Learned estimates of DFT results for materials that may not exist:

formula & symmetry & system & functional & remark & result \\
\hline
BiAg$_5$Se$_4$ & C2/m & silver self-interstitial & ML-r²SCAN with HSE06 band edges & further charges may be stable & ε(0/+) − E$_v$ 0.39 eV \\
In$_2$Sc$_2$Y$_2$O & I4/mmm & - & ML-DFT (r2SCAN) & - & plasma frequency 1.46 eV \\
HfNbCu & Pnma & (001) surface & ML-DFT (r2SCAN) & - & energy of adsorption of OOH (r²SCAN meta-GGA) 1.71 eV \\
Nb$_2$PdO$_6$ & C2/c & neutral oxygen monovacancy, O-rich & ML-DFT (r2SCAN) & - & formation energy E$_f$ 3.74 eV \\